A fitted model's guesses for materials that may not exist (not first-principles results).

[ML-DFT-r2SCAN] rhombohedral LiSr₂Se₂Cl in R3̄m, No. 166: predicted band gap E_g = 3.10 eV
[ML-DFT-r2SCAN] N in the Cu matrix (T = 800 K): segregation free energy at grain boundaries (ΔF_seg) = -0.57 eV